Task: estimate the ML-r²SCAN with HSE06 band edges result for a Ge dopant on a Ga site (Ge_{Ga}) in AgGaS2 (I-42d) (defect formation energy minimized over growth conditions) (remark: further charges may be stable).
Answer: formation energy at the VBM for charge state -1 3.01 eV

Task: estimate the ML-r²SCAN with HSE06 band edges result for Mg on Ga's site in GaP (F-43m) (in the growth that favours it most) (remark: further charges may be stable).
Answer: formation energy at the VBM for charge state -1 1.55 eV

Task: estimate the ML-r²SCAN with HSE06 band edges result for a P dopant on a Si site (P_{Si}) in wurtzite-stannite Ag2ZnSiS4 (defect formation energy minimized over growth conditions) (remark: further charges may be stable).
Answer: formation energy at the VBM for charge state -1 3.10 eV

Task: estimate the ML-r²SCAN with HSE06 band edges result for a N dopant on an O site (N_{O}) in Zn4Sb2O9 (Ama2) (defect formation energy minimized over growth conditions) (remark: further charges may be stable).
Answer: formation energy at the VBM for charge state -1 4.81 eV

Task: estimate the ML-r²SCAN+rVV10 with HSE06 band edges result for a missing Cu atom (v_{Cu}) in Cu2SnTe2S (Cmc21) (defect formation energy minimized over growth conditions) (remark: further charges may be stable).
Answer: formation energy at the VBM for charge state -1 0.48 eV

Task: estimate the ML-r²SCAN with HSE06 band edges result for a Pd dopant on a S site (Pd_{S}) in V2Ni3S8 (Pbam) (defect formation energy minimized over growth conditions) (remark: further charges may be stable).
Answer: formation energy at the VBM for charge state -1 2.31 eV

Q: What does ML-r²SCAN with HSE06 band edges give for interstitial H (H_{i}) in Ca2(Se2O5)(SeO3) (P-1) (defect formation energy minimized over growth conditions) (remark: further charges may be stable)?
A: The formation energy at the VBM for charge state -1 is 4.40 eV.

Task: estimate the ML-r²SCAN with HSE06 band edges result for an In dopant on a Cd site (In_{Cd}) in Cu2CdSnTe3S (Cm) (defect formation energy minimized over growth conditions) (remark: further charges may be stable).
Answer: formation energy at the VBM for charge state -1 1.78 eV

Q: What does ML-r²SCAN+rVV10 with HSE06 band edges give for a Mg dopant on a Ga site (Mg_{Ga}) in Ga3AlSb4 (P-43m) (defect formation energy minimized over growth conditions) (remark: further charges may be stable)?
A: The formation energy at the VBM for charge state -1 is 0.88 eV.

Task: estimate the ML-r²SCAN with HSE06 band edges result for interstitial H (H_{i}) in CaSr2PtO5 (P4/mbm) (defect formation energy minimized over growth conditions) (remark: further charges may be stable).
Answer: formation energy at the VBM for charge state -1 3.76 eV

Task: estimate the ML-r²SCAN+rVV10 with HSE06 band edges result for a Cl dopant on a S site (Cl_{S}) in InSbS (Cm) (defect formation energy minimized over growth conditions) (remark: further charges may be stable).
Answer: formation energy at the VBM for charge state -1 2.47 eV

Task: estimate the ML-r²SCAN with HSE06 band edges result for a S self-interstitial (S_{i}) in NaGaS2 (I-42d) (defect formation energy minimized over growth conditions) (remark: further charges may be stable).
Answer: formation energy at the VBM for charge state -1 4.12 eV

Q: What does ML-r²SCAN with HSE06 band edges give for a missing Ca atom (v_{Ca}) in Ca2GaNbN4 (Pmn21) (defect formation energy minimized over growth conditions) (remark: further charges may be stable)?
A: The formation energy at the VBM for charge state -1 is 5.45 eV.

Q: What does ML-r²SCAN with HSE06 band edges give for interstitial H (H_{i}) in Ge5Si11 (P1) (defect formation energy minimized over growth conditions) (remark: further charges may be stable)?
A: The formation energy at the VBM for charge state -1 is 2.82 eV.

Q: What does ML-r²SCAN with HSE06 band edges give for a F dopant on a S site (F_{S}) in In2S3 (P21/c) (defect formation energy minimized over growth conditions) (remark: further charges may be stable)?
A: The formation energy at the VBM for charge state -1 is 3.05 eV.

Task: estimate the ML-r²SCAN with HSE06 band edges result for an As antisite on the Mg site (As_{Mg}) in MgSnAs2 (I-42d) (defect formation energy minimized over growth conditions) (remark: further charges may be stable).
Answer: formation energy at the VBM for charge state -1 3.08 eV